* NbN(100)–single-layer α-In2Se3 (octahedral In down) interface: ML-r2SCAN+rVV10 with HSE06 band edges (remark: this method failed a lab check) E_c − E_F at the interface -0.4 eV
* Ag(110)–single-layer ZrSe2 interface: ML-r2SCAN+rVV10 with HSE06 band edges (remark: this method failed a lab check) E_c − E_F at the interface 0.2 eV
* Mo(111)–single-layer TiS3 interface: ML-r2SCAN+rVV10 with HSE06 band edges (remark: this method failed a lab check) E_c − E_F at the interface 0.0 eV
* monolayer SnS2 on VN(100): ML-r2SCAN+rVV10 with HSE06 band edges (remark: this method failed a lab check) E_c − E_F at the interface 0.1 eV
* monolayer Sb2Te3 on Re(10-10): ML-r2SCAN+rVV10 with HSE06 band edges (remark: this method failed a lab check) E_c − E_F at the interface -0.1 eV
* monolayer WSSe (Se side down) on VTe2: ML-r2SCAN+rVV10 with HSE06 band edges (remark: this method failed a lab check) E_c − E_F at the interface 1.5 eV
* NiTe2–single-layer MoSSe (Se side down) interface: ML-r2SCAN+rVV10 with HSE06 band edges (remark: this method failed a lab check) E_c − E_F at the interface 1.0 eV
* monolayer Sb2Te3 on Pd(100): ML-r2SCAN+rVV10 with HSE06 band edges (remark: this method failed a lab check) E_c − E_F at the interface 0.0 eV
* monolayer α-In2Se3 (tetrahedral In down) on ZrC(100): ML-r2SCAN+rVV10 with HSE06 band edges (remark: this method failed a lab check) E_c − E_F at the interface 0.2 eV
* Sb(0001)–single-layer GeSe interface: ML-r2SCAN+rVV10 with HSE06 band edges (remark: this method failed a lab check) E_c − E_F at the interface 1.0 eV
* ZrSiSe–single-layer BiOCl interface: ML-r2SCAN+rVV10 with HSE06 band edges (remark: this method failed a lab check) E_c − E_F at the interface 0.2 eV
* As(01-12)–single-layer Bi2Se3 interface: ML-r2SCAN+rVV10 with HSE06 band edges (remark: this method failed a lab check) E_c − E_F at the interface -0.7 eV
* Ni(100)–single-layer ZrS3 interface: ML-r2SCAN+rVV10 with HSE06 band edges (remark: this method failed a lab check) E_c − E_F at the interface 0.2 eV
* monolayer GeS on Cu(100): ML-r2SCAN+rVV10 with HSE06 band edges (remark: this method failed a lab check) E_c − E_F at the interface 0.9 eV
* CoSi2(110)–single-layer WS2 interface: ML-r2SCAN+rVV10 with HSE06 band edges (remark: this method failed a lab check) E_c − E_F at the interface 0.8 eV
* monolayer GeSe on Zr(0001): ML-r2SCAN+rVV10 with HSE06 band edges (remark: this method failed a lab check) E_c − E_F at the interface 1.1 eV